Predictions of a model fitted to DFT for possibly hypothetical materials (not calculations):

Crystal  Space group  Method  Cohesive energy including spin-orbit coupling [eV atom⁻¹]
Li2Hg(SeO3)2  R-3m  ML-r²SCAN  3.49
monoclinic B10H10Br2Cl6N2Sn  No. 14  ML-r2SCAN+rVV10  4.25